Estimated by a model fitted to DFT

compound; theory; remark; work of separation [J/m²]
tetragonal Ba4Sb2O(001)/Ruddlesden-Popper Ca3Ti2O7(100) interface; ML-estimated r2SCAN+rVV10; -; 0.7
Re(0001) on top of ZrSi(210) (FeB type); ML-estimated r2SCAN+rVV10; this method has passed no lab check, and failed one on pairs that react; 3.6